Machine-learning estimates for real and hypothetical materials (not simulated directly).

compound  symmetry  system  theory  energy to exchange two nearby atoms [eV]
BaGe₃Se₄  Pm  paired Ge-on-Ba and Ba-on-Ge antisites, charge: 0  ML-r²SCAN  1.40
C₆H₁₅NO₄  C2  paired C-on-N and N-on-C antisites, charge: 0  ML-r²SCAN  0.65
PbTe₃  P2₁/m  paired Te-on-Pb and Pb-on-Te antisites, charge: 0  ML-r²SCAN  0.66
ZrP₂Se₇  Fddd  paired P-on-Se and Se-on-P antisites, charge: 0  ML-r2SCAN+rVV10  2.62
Mg₃SrO₄  Pm3̄m  paired Mg-on-Sr and Sr-on-Mg antisites, charge: 0  ML-r2SCAN+U  -0.32
ThAu  Cmcm  paired Th-on-Au and Au-on-Th antisites, charge: 0  ML-r²SCAN  2.51
VGe  Cmcm  Ge and V on each other's sites, charge: 0  ML-r²SCAN  3.46
Li4FeCoPtS6  P-1  Co and Li on each other's sites, charge: 0  ML-r2SCAN+rVV10  0.57
Rh₂Al₅  P6₃/mmc  paired Al-on-Rh and Rh-on-Al antisites, charge: 0  ML-r²SCAN  1.86
Sc₂Mg₂Pt₂AuZn  P4̄m2  paired Pt-on-Zn and Zn-on-Pt antisites, charge: 0  ML-r²SCAN  0.08
PdSbTe  P2₁/c  paired Pd-on-Sb and Sb-on-Pd antisites, charge: 0  ML-r²SCAN  2.19
C₇H₇ClCuNO₂  P2₁/c  paired Cl-on-O and O-on-Cl antisites, charge: 0  ML-r2SCAN+rVV10  2.20
Li₂Be₂AsP  P4/nmm  paired Li-on-As and As-on-Li antisites, charge: 0  ML-r²SCAN  3.67
smirnite (Bi₂O₂(TeO₃))  -  paired Bi-on-Te and Te-on-Bi antisites, charge: 0  ML-r2SCAN+rVV10  0.79
LaCoCu  P4/nmm  La and Co on each other's sites, charge: 0  ML-r²SCAN  2.83
YCuThTe₄  P2/m  paired Cu-on-Th and Th-on-Cu antisites, charge: 0  ML-r2SCAN+rVV10  2.26
Ac₂TiO₅  Pna2₁  paired Ti-on-Ac and Ac-on-Ti antisites, charge: 0  ML-r2SCAN+U  3.44
Co₂Sn₃S₃  R3̄  paired Sn-on-Co and Co-on-Sn antisites, charge: 0  ML-r²SCAN  4.45
C₁₄H₁₃N₅OMn  P1̄  paired N-on-O and O-on-N antisites, charge: 0  ML-r2SCAN+rVV10  1.42
In3Ni3Sb2Rh4  I-4m2  Rh and In on each other's sites, charge: 0  ML-r²SCAN  1.63
Y₃In₅  Cmcm  paired In-on-Y and Y-on-In antisites, charge: 0  ML-r²SCAN  1.85
LiTa3O8  P21/c  Li and Ta on each other's sites, charge: 0  ML-r²SCAN  1.81
Sr₁₁CoAu  Cc  paired Co-on-Sr and Sr-on-Co antisites, charge: 0  ML-r²SCAN  2.45
Ga3Se4  R-3m  Ga and Se on each other's sites, charge: 0  ML-r2SCAN+rVV10  2.76
Cr₅Fe₂Ni₉B₄Pd₂  I4/m  paired Cr-on-Pd and Pd-on-Cr antisites, charge: 0  ML-r²SCAN  0.43
Ti₃TaAu₄  Pm3̄m  paired Ta-on-Ti and Ti-on-Ta antisites, charge: 0  ML-r²SCAN  -0.02
ZnMnSi₂O₆  C2/c  paired Mn-on-Zn and Zn-on-Mn antisites, charge: 0  ML-r²SCAN  0.67
Ba₂AuSe  Cmcm  paired Ba-on-Se and Se-on-Ba antisites, charge: 0  ML-r²SCAN  4.97
YGe2  Cmcm  Ge and Y on each other's sites, charge: 0  ML-r²SCAN  3.09
IrNiZn₄  P4/mmm  paired Ir-on-Ni and Ni-on-Ir antisites, charge: 0  ML-r²SCAN  -0.08
TaCoNi2  Pmmn  Ni and Co on each other's sites, charge: 0  ML-r²SCAN  0.12
Ti₆GaN₄  Cmcm  paired Ga-on-Ti and Ti-on-Ga antisites, charge: 0  ML-r²SCAN  3.99